Output of a DFT surrogate for real and hypothetical materials (not first-principles results)

We ran ML-r2SCAN on a neutral vacancy on the In sublattice in AuInMgSc (space group F-43m) (In-rich regime) and found that its E_f is 0.85 eV.

When a neutral Si vacancy in CaAg11Si (space group C2/m) (Si-rich) is calculated with ML-r2SCAN, the E_f is 0.78 eV.